* amorphous Hf67Sc19Zr14 oxynitride with 22% N: ML-r²SCAN (remark: a learned potential made the glass) static relative permittivity εr 23
* β-Ga2O3/β-AlGaO3 on β-Al1.5Ga0.5O3(−201): an ML model of a dielectric-dependent hybrid + SOC (remark: this method failed a lab check) CBO (second layer − the first layer) 0.9 eV
* Cs2US4 (I4/mmm, #139), (105) slab: ML-r²SCAN γ_surf 0.2 J/m2
* Y5TbAl4 (P4/m, #83): ML-r²SCAN formation energy per atom -0.4 eV/atom
* BaBrF5 (P-1): ML-PBE0 high-frequency dielectric constant 2.3
* Y4Hf2ZnCuO12 (C2/m, #12): ML-r²SCAN formation energy per atom -3.3 eV/atom
* La9Al5P2Se24 (P2/c, #13): ML-r²SCAN r2SCAN-BTE orientationally averaged lattice thermal conductivity at 300 K in the isotopically pure limit 0.7 W m⁻¹ K⁻¹
* TlInF3 (I4/mmm, #139), vacant F site (Va_F): ML-DD-RSH-CAM (remark: further charges may be stable) ε(0/-) − Ev 3.8 eV